Surrogate-model predictions

Formula & Space group & Case & Functional & Remark & Result \\
\hline
ZB gallium monoarsenide & - & nearest-neighbor Li(i)–Zr(Ga) pair & ML-HSE06 & shallow levels aren't counted & (0/2+) defect level above the top of the valence band 1.21 eV \\
polar orthorhombic hafnium(IV) oxide & Pca21, no. 29 & complex formed by a vanadium interstitial and substitutional C on the O site & ML-predicted HSE06 & shallow levels aren't counted & (+/3+) defect level above the top of the valence band 2.48 eV \\